Task: estimate the ML-r²SCAN with HSE06 band edges result for S_i in LaYAg2S4 [P2/m, #10] (remark: further charges may be stable).
Answer: (0/+) donor level above the valence band 0.3 eV

Task: estimate the ML-HSE06 result for Sn_Ga in La2GaN3 [C2/c, #15] (remark: further charges may be stable).
Answer: (0/+) donor level above the valence band 2.6 eV

Task: estimate the ML-r²SCAN with HSE06 band edges result for V_Ag in Ca2AgWO6 [P2_1/c, #14] (remark: further charges may be stable).
Answer: (0/+) donor level above the valence band 0.6 eV

Q: What does ML-HSE06 give for F on Se's site in Zr2SeS3 [C2/m] (remark: further charges may be stable)?
A: The (0/+) donor level above the valence band is 1.3 eV.

Task: estimate the ML-r²SCAN+rVV10 with HSE06 band edges result for Sb_Te in Ba4In2Te2Se5 [P4/mbm, #127] (remark: further charges may be stable).
Answer: (0/+) donor level above the valence band 0.6 eV

Task: estimate the ML-r²SCAN with HSE06 band edges result for C_O in WO3 [P2_1/c, #14] (remark: further charges may be stable).
Answer: (0/+) donor level above the valence band 2.9 eV

Q: What does ML-r²SCAN+rVV10 with HSE06 band edges give for Cd_S in BeCdS2 [R3m, #160] (remark: further charges may be stable)?
A: The (0/+) donor level above the valence band is 2.0 eV.

Task: estimate the ML-HSE06 result for V_O in Ba2OClF [P3m1, #156] (remark: further charges may be stable).
Answer: (0/+) donor level above the valence band 3.9 eV

Q: What does ML-HSE06 give for La on Hg's site in AgHg2GaS4 [I-42m] (remark: further charges may be stable)?
A: The (0/+) donor level above the valence band is 1.2 eV.

Q: What does ML-HSE06 give for Cl on Se's site in TlPt2Se3 [P-3m1] (remark: further charges may be stable)?
A: The (0/+) donor level above the valence band is 0.5 eV.

Task: estimate the ML-r²SCAN with HSE06 band edges result for Ti on Al's site in Ca4Al2Si2O11 [C2] (remark: further charges may be stable).
Answer: (0/+) donor level above the valence band 4.1 eV

Q: What does ML-r²SCAN+rVV10 with HSE06 band edges give for Al_i in Al4Te3S [P6_3mc, #186] (remark: further charges may be stable)?
A: The (0/+) donor level above the valence band is 1.3 eV.

Task: estimate the ML-HSE06 result for La on Ba's site in BaSr2O3 [P-3m1] (remark: further charges may be stable).
Answer: (0/+) donor level above the valence band 4.1 eV

Task: estimate the ML-r²SCAN with HSE06 band edges result for F_S in shandite-type Co3InSnS2 (remark: further charges may be stable).
Answer: (0/+) donor level above the valence band 0.5 eV

Task: estimate the ML-DD-RSH-CAM result for Gd_Mg in Mg2HgSe3 [Cc, #9] (remark: further charges may be stable; 4f levels left out).
Answer: (0/+) donor level above the valence band 2.7 eV

Q: What does ML-r²SCAN with HSE06 band edges give for Ho on Pd's site in La2Pd2O5 [P42/m] (remark: further charges may be stable; 4f levels left out)?
A: The (0/+) donor level above the valence band is 2.2 eV.

Task: estimate the ML-DD-RSH-CAM result for V_N in Mg2TlAsN4 [Pmn2_1, #31] (remark: further charges may be stable).
Answer: (0/+) donor level above the valence band 2.4 eV

Task: estimate the ML-r²SCAN with HSE06 band edges result for Sb_Ge in Ag2GeO3 [P2_12_12_1, #19] (remark: further charges may be stable).
Answer: (0/+) donor level above the valence band 1.1 eV

Task: estimate the ML-r²SCAN+rVV10 with HSE06 band edges result for Sn_In in LiCd2InTe4 [I-42m, #121] (remark: further charges may be stable).
Answer: (0/+) donor level above the valence band 1.3 eV

Q: What does ML-r²SCAN+rVV10 with HSE06 band edges give for S_Au in KAu3GeS4 [P2_12_12_1, #19] (remark: further charges may be stable)?
A: The (0/+) donor level above the valence band is 0.8 eV.

Q: What does ML-r²SCAN+rVV10 with HSE06 band edges give for V_Ge in Ag2CdGeSe3Te [Cm, #8] (remark: further charges may be stable)?
A: The (0/+) donor level above the valence band is 0.4 eV.

Q: What does ML-r²SCAN+rVV10 with HSE06 band edges give for Mg_i in MgS [P6_3mc, #186] (remark: further charges may be stable)?
A: The (0/+) donor level above the valence band is 3.9 eV.

Q: What does ML-HSE06 give for V_Sb in CdZnGe2Sb4 [I-4, #82] (remark: further charges may be stable)?
A: The (0/+) donor level above the valence band is 0.0 eV.

Task: estimate the ML-HSE06 result for La on Sr's site in SrSi7P10 [P1] (remark: further charges may be stable).
Answer: (0/+) donor level above the valence band 1.3 eV

Q: What does ML-r²SCAN with HSE06 band edges give for Ga_Ge in Sr3Al3Ge2SbO14 [P321, #150] (remark: further charges may be stable)?
A: The (0/+) donor level above the valence band is 0.7 eV.

Task: estimate the ML-r²SCAN+rVV10 with HSE06 band edges result for P_B in B2AsP [P-4m2, #115] (remark: further charges may be stable).
Answer: (0/+) donor level above the valence band 1.3 eV

Task: estimate the ML-r²SCAN+rVV10 with HSE06 band edges result for H_i in MgHg3Se4 [P-43m, #215] (remark: further charges may be stable).
Answer: (0/+) donor level above the valence band 0.8 eV

Task: estimate the ML-DD-RSH-CAM result for Li_i in majindeite (Mg2Mo3O8) (remark: further charges may be stable).
Answer: (0/+) donor level above the valence band 2.8 eV

Task: estimate the ML-r²SCAN with HSE06 band edges result for Au on B's site in Sr7Hf(BO3)6 [R-3] (remark: further charges may be stable).
Answer: (0/+) donor level above the valence band 1.5 eV

Q: What does ML-DD-RSH-CAM give for Ni_V in AlV3O9 [C2/c, #15] (remark: further charges may be stable)?
A: The (0/+) donor level above the valence band is 1.9 eV.

Q: What does ML-r²SCAN with HSE06 band edges give for F_S in Li2CdSnS4 [C222_1, #20] (remark: further charges may be stable)?
A: The (0/+) donor level above the valence band is 1.8 eV.

Q: What does ML-HSE06 give for H_i in Nb2SiTe4 [P2_1/c, #14] (remark: further charges may be stable)?
A: The (0/+) donor level above the valence band is 0.2 eV.